ML estimates (not calculations):

formula & functional & remark & effective work function [eV] \\
\hline
largely disordered CdPt on amorphous HfO2 with 2 O/nm² between them & ML-r²SCAN & a learned potential made the glass; this method failed a lab check & 5.15 \\